Al(001) on ZrN(001) (rock salt structure)
functional: ML-r2SCAN+rVV10
remark: this method failed a lab check
work of interfacial separation per unit area: 1.85 J/m2

interface between Pd(111) and rock salt-structured ZrC(110)
functional: ML-r2SCAN+rVV10
remark: this method failed a lab check
work of interfacial separation per unit area: 4.42 J/m2

Ni(111) on Ti-ended TiB2(0001) (aluminium diboride structure)
functional: ML-r2SCAN+rVV10
remark: this method failed a lab check
work of interfacial separation per unit area: 5.57 J/m2

interface between V(110) and rock salt-structured CaO(001)
functional: ML-r2SCAN+rVV10
remark: this method failed a lab check
work of interfacial separation per unit area: 1.25 J/m2

interface between Cu3Au(111) and TiSi2(010) (C54 type)
functional: ML-r2SCAN+rVV10
remark: this method failed a lab check
work of interfacial separation per unit area: 2.85 J/m2

interface between AgMg(110) and rock salt-structured CaO(001)
functional: ML-r2SCAN+rVV10
remark: this method failed a lab check
work of interfacial separation per unit area: 0.71 J/m2

Pb(001) on CaF2(110) (fluorite structure)
functional: ML-r2SCAN+rVV10
remark: this method failed a lab check
work of interfacial separation per unit area: 0.30 J/m2

interface between In(101) and anti-rutile-structured Ti2N(110)
functional: ML-r2SCAN+rVV10
remark: this method failed a lab check
work of interfacial separation per unit area: 2.59 J/m2

Ir(111) on ZrN(110) (rock salt structure)
functional: ML-r2SCAN+rVV10
remark: this method failed a lab check
work of interfacial separation per unit area: 4.14 J/m2

interface between Rh(001) and FeB-structured TiSi(001)
functional: ML-r2SCAN+rVV10
remark: this method failed a lab check
work of interfacial separation per unit area: 5.11 J/m2

interface between Li(110) and rutile-structured MgF2(101)
functional: ML-r2SCAN+rVV10
remark: this method failed a lab check
work of interfacial separation per unit area: 0.67 J/m2

TiAl(101) on HfN(110) (rock salt structure)
functional: ML-r2SCAN+rVV10
remark: this method failed a lab check
work of interfacial separation per unit area: 3.53 J/m2

interface between Hf(0001) and ζ-Fe2N-structured V2C(111)
functional: ML-r2SCAN+rVV10
remark: this method failed a lab check
work of interfacial separation per unit area: 4.24 J/m2

interface between Pt(111) and MnP-structured PtSi(210)
functional: ML-r2SCAN+rVV10
remark: this method failed a lab check
work of interfacial separation per unit area: 3.52 J/m2

interface between Pb(111) and BaO-terminated cubic perovskite-structured BaZrO3(001)
functional: ML-r2SCAN+rVV10
remark: this method failed a lab check
work of interfacial separation per unit area: 0.48 J/m2

interface between Na(110) and rock salt-structured TiC(001)
functional: ML-r2SCAN+rVV10
remark: this method failed a lab check
work of interfacial separation per unit area: 1.00 J/m2